Surrogate-model predictions

ML-estimated r2SCAN+rVV10 gives Fm-3m Al(110) on F-43m ZnS(100) (remark: this method failed a lab check: work of separation) a work of separation (WoS) of 1 J m-2.
ML-estimated r2SCAN+rVV10 gives rhombohedral SrSn2As2(0001)/tetragonal TiAl3(112) a work of separation (WoS) of 1.1 J m-2.
ML-estimated r2SCAN+rVV10 gives orthorhombic CoGe2(201)/cubic MgAl2O4(110) (remark: this method failed a lab check: work of separation) a work of separation (WoS) of 0.9 J m-2.
ML-estimated r2SCAN+rVV10 predicts that orthorhombic Pd3S(001)/orthorhombic GeSe(001) (remark: this method failed a lab check: work of separation) has a work of separation (WoS) of 1.4 J m-2.
ML-estimated r2SCAN+rVV10 gives Fm-3m Co2MnGe(100) on Pa-3 PdAs2(100) a work of separation (WoS) of 3 J m-2.
ML-estimated r2SCAN+rVV10 predicts that hexagonal Nb5N6(10-10)/cubic HoMg(100) has a work of separation (WoS) of 4.3 J m-2.
ML-estimated r2SCAN+rVV10 predicts that cubic ScRh3(100)/cubic Pt(100) has a work of separation (WoS) of 5.6 J m-2.
ML-estimated r2SCAN+rVV10 gives I4/mmm Gd2BiO2(001) on Im-3m W(111) a work of separation (WoS) of 3.3 J m-2.
ML-estimated r2SCAN+rVV10 gives tetragonal V3B2(100)/monoclinic CuNbO3(110) (remark: this method failed a lab check: work of separation) a work of separation (WoS) of 2.9 J m-2.
ML-estimated r2SCAN+rVV10 gives monoclinic MoO2(010)/monoclinic Ta2O5(100) (remark: this method failed a lab check: work of separation) a work of separation (WoS) of 1.2 J m-2.
ML-estimated r2SCAN+rVV10 predicts that W(110) (Im-3m)/orthorhombic Cr3C(001) has a work of separation (WoS) of 6.1 J m-2.
ML-estimated r2SCAN+rVV10 gives hexagonal Ta2GaC(0001)/cubic SrS(100) (remark: this method failed a lab check: work of separation) a work of separation (WoS) of 1.2 J m-2.
ML-estimated r2SCAN+rVV10 gives cubic Fe3O4(100)/orthorhombic Pb2OClF(111) (remark: this method failed a lab check: work of separation) a work of separation (WoS) of 0.8 J m-2.
ML-estimated r2SCAN+rVV10 predicts that rhombohedral Ni3Se2(01-12)/monoclinic Cu2SiS3(010) (remark: this method failed a lab check: work of separation) has a work of separation (WoS) of 0.3 J m-2.
ML-estimated r2SCAN+rVV10 predicts that cubic TiIr3(100)/orthorhombic IrSi(101) has a work of separation (WoS) of 4.8 J m-2.
ML-estimated r2SCAN+rVV10 predicts that cubic V(110)/tetragonal Mo3B2(201) has a work of separation (WoS) of 5.9 J m-2.
ML-estimated r2SCAN+rVV10 gives orthorhombic YGe(010)/rhombohedral Pt2Te3(0001) a work of separation (WoS) of 1.3 J m-2.
ML-estimated r2SCAN+rVV10 predicts that cubic SrTl(100)/tetragonal CdSnAs2(100) (remark: this method failed a lab check: work of separation) has a work of separation (WoS) of 1.4 J m-2.
ML-estimated r2SCAN+rVV10 gives Cmcm YGe3(010) on P42/mnm CrO2(100) a work of separation (WoS) of 3.1 J m-2.
ML-estimated r2SCAN+rVV10 gives cubic PtAl(111)/rhombohedral RbDyO2(0001) (remark: this method failed a lab check: work of separation) a work of separation (WoS) of 0.6 J m-2.
ML-estimated r2SCAN+rVV10 predicts that Fm-3m PaN(111) on Pnma Ni2Si(001) has a work of separation (WoS) of 4.1 J m-2.
ML-estimated r2SCAN+rVV10 predicts that tetragonal AgInS2(110)/rhombohedral KHoS2(10-14) has a work of separation (WoS) of 0.6 J m-2.
ML-estimated r2SCAN+rVV10 predicts that orthorhombic TaB(111)/orthorhombic P(010) (remark: this method failed a lab check: work of separation) has a work of separation (WoS) of 1.9 J m-2.
ML-estimated r2SCAN+rVV10 predicts that cubic YZn(110)/tetragonal Ba3SiO5(001) (remark: this method failed a lab check: work of separation) has a work of separation (WoS) of 1.2 J m-2.
ML-estimated r2SCAN+rVV10 gives cubic CsPbCl3(100)/orthorhombic Bi2TeO5(100) a work of separation (WoS) of 0.4 J m-2.
ML-estimated r2SCAN+rVV10 predicts that TiSi2(001) (Cmcm)/cubic Th(110) has a work of separation (WoS) of 2.7 J m-2.
ML-estimated r2SCAN+rVV10 predicts that rhombohedral RbTmO2(0001)/tetragonal TbPO4(100) has a work of separation (WoS) of 0.5 J m-2.
ML-estimated r2SCAN+rVV10 gives a Mg(0001) coating on α-silicon nitride-structured Si3N4(0001) (remark: this method failed its lab check) an interfacial cleavage energy of 1.7 J m-2.
ML-estimated r2SCAN+rVV10 predicts that cubic PtIn2(111)/rhombohedral NiTiO3(0001) (remark: this method failed a lab check: work of separation) has a work of separation (WoS) of 1.4 J m-2.
ML-estimated r2SCAN+rVV10 gives Fm-3m Co2MnSi(111) on P4/mmm PdHg(101) a work of separation (WoS) of 2.8 J m-2.
ML-estimated r2SCAN+rVV10 gives Pm-3m FeNi3(100) on Pnma SrRuO3(010) a work of separation (WoS) of 3.6 J m-2.
ML-estimated r2SCAN+rVV10 gives monoclinic Pt5Se4(001)/tetragonal V5Si3(110) a work of separation (WoS) of 2.9 J m-2.